Cl8 Sn1 Tl6 (space group R-3) by ML-r²SCAN+rVV10 => lateral contraction ratio ν 0.34
Co4Ge4SbAs7O24 (space group C2/c) by ML-r²SCAN+U => lateral contraction ratio ν 0.28
Co4 Sr3 Zn2 (space group C2/m) by ML-r2SCAN => lateral contraction ratio ν 0.30
Ni1 Rh5 Sr4 Zn2 (space group P222) by ML-r2SCAN => lateral contraction ratio ν 0.33
Li1 Pa1 Pd6 (space group P4/mmm) by ML-r2SCAN => lateral contraction ratio ν 0.34
Ba1 Ca7 Ga3 Y2 (space group P4_2/mnm) by ML-r2SCAN => lateral contraction ratio ν 0.24
Co4 In1 Mg2 Sn1 (space group R-3m) by ML-r2SCAN => lateral contraction ratio ν 0.21
Mg1 P2 Pt4 (space group Cmmm) by ML-r2SCAN => lateral contraction ratio ν 0.39
Cr4 Ge1 La2 Mg1 (space group P-6m2) by ML-r2SCAN => lateral contraction ratio ν 0.26
Cu5 Hg2 Mn5 (space group C2/m) by ML-r2SCAN => lateral contraction ratio ν 0.35
Ca2 Ga6 Sr1 (space group P4/mmm) by ML-r2SCAN => lateral contraction ratio ν 0.22
Cu1 Sc1 Zn2 (space group Cmcm) by ML-r2SCAN => lateral contraction ratio ν 0.33
MnRbSn2Se5 (space group Cmc21) by ML-r²SCAN+rVV10 => lateral contraction ratio ν 0.31
MnGa6Sb5Ir (space group P4mm) by ML-r2SCAN => lateral contraction ratio ν 0.29
Br2 C15 F12 N8 Zn4 (space group P-1) by ML-r²SCAN+rVV10 => lateral contraction ratio ν 0.32
Au1 Ni4 Ti1 (space group P-1) by ML-r2SCAN => lateral contraction ratio ν 0.33